Estimates for ideal, clean interfaces

According to ML-r2SCAN+rVV10, P4/nmm BiOI(001) on P42/ncm AuBr(001) has an ideal work of separation (W_sep) of 0.25 J m⁻².
At the ML-r2SCAN+rVV10 level, the Os (10-10) [P63/mmc]/BaS3 (100) [P-421m] interface (remark: this method failed a lab check: work of separation) shows an ideal work of separation (W_sep) of 2.84 J m⁻².
At the ML-r2SCAN+rVV10 level, P-3m1 Ag2F(10-10) on I-42m Cu2CdGeSe4(103) (remark: this method failed a lab check: work of separation) shows an ideal work of separation (W_sep) of 0.79 J m⁻².
At the ML-r2SCAN+rVV10 level, Fm-3m ErAs(100) on R-3c Al2O3(0001) (remark: this method failed a lab check: work of separation) shows an ideal work of separation (W_sep) of 1.34 J m⁻².
At the ML-r2SCAN+rVV10 level, Pbam Ru5Si3(010) on P-3m1 TiSe2(0001) shows an ideal work of separation (W_sep) of 1.3 J m⁻².
At the ML-r2SCAN+rVV10 level, the SrY2O4 (001) [Pnma]/CaIn2P2 (0001) [P63/mmc] interface shows an ideal work of separation (W_sep) of 1.17 J m⁻².
According to ML-r2SCAN+rVV10, a film of Cd (0001) on NbSi2 (0001) (remark: this method has passed no lab check, and failed one on pairs that react) has a separation work of 1.88 J m⁻².
According to ML-r2SCAN+rVV10, the NbSb2 (10-1) [C2/m]/Au (100) [Fm-3m] interface has an ideal work of separation (W_sep) of 1.55 J m⁻².